| formula | symmetry | theory | r2SCAN gap with the coupling [eV] |
|---|---|---|---|
| monoclinic Cl₇Se₃Tl | C2/m, no. 12 | ML-r²SCAN + spin-orbit coupling | 2.07 |
| Cs2NaInF6 | Fm-3m | ML-r²SCAN + spin-orbit coupling | 6.50 |
| monoclinic C₃H₃KO₃ | P2₁/c, no. 14 | ML-r²SCAN + spin-orbit coupling | 3.87 |
| triclinic Ba₆Br₄H₂₄O₈ | P1̄, no. 2 | ML-r²SCAN + spin-orbit coupling | 4.95 |